Calculated results with some random noise added

Compound & System & Theory & Remark & Binding energy of the -4 complex [eV] \\
\hline
zircon-type HfSiO4 & P on the Si sublattice immediately neighbouring La on the Hf sublattice & approximate HSE06 & La_Hf–P_Si(-4) has rearranged away from the named sites; some electrons of La_Hf–P_Si(-4) may be the host's own; La_Hf–P_Si(-4) may not be converged; some electrons of P_Si(-3) may be the host's own & -0.65 \\